# Properties predicted by machine learning for materials that may not exist

We ran ML-r2SCAN+rVV10 on monolayer MoSSe (S side down) on Tl(10-10) and found that its work of separation without relaxation is 0.47 J/m^2.